At the ML-r2SCAN level, amorphous Se85Mg15 oxide (remark: a learned potential made the glass) shows an energy of formation of -1.6 eV atom⁻¹. At the ML-r²SCAN+D3 level, amorphous Sb41Se28Si31 (remark: a learned potential made the glass) shows an energy of formation of 0.0 eV atom⁻¹. According to ML-r²SCAN+D3, amorphous Ge25Sb17Se58 (remark: a learned potential made the glass) has an energy of formation of -0.2 eV atom⁻¹. According to ML-r2SCAN, amorphous Si0.62Al0.24Ti0.14OxNy (N/(N+O) = 0.32) (remark: a learned potential made the glass) has an energy of formation of -2.3 eV atom⁻¹.